Q: What does ML-r2SCAN with HSE06 band edges give for Ti2Ga on an InP(100) substrate (remark: this method failed a lab check)?
A: The hole barrier is 1.02 eV.

Task: estimate the ML-r2SCAN with HSE06 band edges result for Rh2Sn on O-terminated diamond(001) (remark: this method failed a lab check).
Answer: hole barrier 2.12 eV

Q: What does ML-r2SCAN with HSE06 band edges give for TaPt3 on SiGe(110) (remark: this method failed a lab check)?
A: The hole barrier is 0.27 eV.

Task: estimate the ML-r2SCAN with HSE06 band edges result for YAs on a SiGe(100) substrate (remark: this method failed a lab check).
Answer: hole barrier 0.55 eV

Q: What does ML-r2SCAN with HSE06 band edges give for VNi3 on an AlGaN2(0001) substrate (remark: this method failed a lab check)?
A: The hole barrier is 2.38 eV.

Task: estimate the ML-r2SCAN with HSE06 band edges result for Pt3Pb on a Ge(100) substrate (remark: this method failed a lab check).
Answer: hole barrier -0.03 eV

Q: What does ML-r2SCAN with HSE06 band edges give for CrB2 on a ZnO(000-1) substrate (remark: this method failed a lab check)?
A: The hole barrier is 2.57 eV.

Task: estimate the ML-r2SCAN with HSE06 band edges result for PdSi on AlN(0001) (remark: this method failed a lab check).
Answer: hole barrier 2.90 eV